Output of a DFT surrogate for known or invented materials:

CdMoO6Sr2 in #15 by ML-GW (G0W0 from r²SCAN) → estimated energy band gap 3.87 eV
GeS6SiSn(10-2) surface in #14 by ML-r²SCAN+rVV10 → surface energy per unit area 0.25 J m-2
Ga3N4Y in #8 by ML-r²SCAN → isotopically pure average lattice thermal conductivity at 300 K (r2SCAN, BTE) 23.4 W m⁻¹ K⁻¹
Cd6S3SeTe2 in #156 by ML-r²SCAN → ion-clamped dielectric constant 6.61
MgO9Sn3Sr2 in #155 by ML-r²SCAN+rVV10, without spin-orbit coupling, over all directions → effective mass of electrons 0.35 m₀
amorphous GeSbSe (atomic ratio Ge:Sb:Se = 19:6:75) by ML-r²SCAN with HSE06's shift (remark: a learned potential made the glass; this method failed a lab check) → estimated Tauc bandgap Eg 1.67 eV
Bi3Ir8S3Sb5Te5 in #146 by ML-r²SCAN → E_f -0.42 eV atom⁻¹
MnPt5Zn4 in #123 by ML-r²SCAN → plasma energy ħω_p 5.18 eV